{"formula": "1L Sb2Te3 contacted by Re(10-10)", "xc": "ML-r2SCAN+rVV10 with HSE06 band edges", "remark": "this method failed a lab check", "barrier height ΦBn [eV]": -0.10}
{"formula": "1L PtSe2 contacted by TiC(100)", "xc": "ML-r2SCAN+rVV10 with HSE06 band edges", "remark": "this method failed a lab check", "barrier height ΦBn [eV]": 0.65}
{"formula": "1L ZrNCl contacted by ZrTe2", "xc": "ML-r2SCAN+rVV10 with HSE06 band edges", "remark": "this method failed a lab check", "barrier height ΦBn [eV]": 0.40}
{"formula": "1L WSSe (S side down) contacted by Sn(101)", "xc": "ML-r2SCAN+rVV10 with HSE06 band edges", "remark": "this method failed a lab check", "barrier height ΦBn [eV]": 0.53}